Values estimated by a neural network for materials that may not exist

Task: estimate the ML-r²SCAN result for the (010) surface of VSbO5 (C2/c).
Answer: surface energy 0.81 J/m2

Task: estimate the ML-r²SCAN result for the (11-20) face of F3NaPb (R3c).
Answer: surface energy 0.39 J/m2